| Compound | Functional | Remark | W$_{sep}$ [J/m^2] |
|---|---|---|---|
| bilayer Pa3Ni8 | ML-r2SCAN+rVV10 | this method failed a lab check | 0.402 |
| bilayer of MoO$_{2}$F$_{2}$ | ML-r2SCAN+rVV10 | this method failed a lab check | 0.297 |
| bilayer CrAsS4 | ML-r2SCAN+rVV10 | this method failed a lab check | 0.263 |
| bilayer of AuAgCl$_{4}$ | ML-r2SCAN+rVV10 | this method failed a lab check | 0.233 |
| bilayer of FeAlTe | ML-r2SCAN+rVV10 | this method failed a lab check | 0.335 |
| bilayer of AgBiP$_{2}$S$_{6}$ | ML-r2SCAN+rVV10 | this method failed a lab check | 0.267 |
| bilayer of SrBr$_{2}$(H$_{2}$O)$_{2}$ | ML-r2SCAN+rVV10 | this method failed a lab check | 0.472 |
| bilayer of GeS$_{2}$ | ML-r2SCAN+rVV10 | this method failed a lab check | 0.243 |
| bilayer of NbTe | ML-r2SCAN+rVV10 | this method failed a lab check | 0.460 |
| bilayer Cu3S2O6Cl2 | ML-r2SCAN+rVV10 | this method failed a lab check | 0.252 |
| bilayer ThNI | ML-r2SCAN+rVV10 | this method failed a lab check | 0.277 |
| bilayer Mo2Se | ML-r2SCAN+rVV10 | this method failed a lab check | 0.419 |